Machine-learning estimates (not first-principles results).

LiLa2BiO6 (P21/c) (at 300 K) was studied in ML-r2SCAN, where its median MFP of heat-carrying phonons equals 32.8 nm.
Within an ML model of an independent-particle absorption spectrum (r²SCAN, shifted to HSE06's gap), monoclinic Bi6GeO8(PO4)2 (C2) is found to have a refractive-index anisotropy at 589 nm of 0.073.
Within ML-r2SCAN, ZnHf2O5 (Cmcm) is found to have a ⟨ħω_LO⟩ of 67.9 meV.
monoclinic Mg5Si5B2 (C2/m) was studied in ML-r2SCAN, where its reflectivity for light of wavelength 633 nm equals 53.1 %.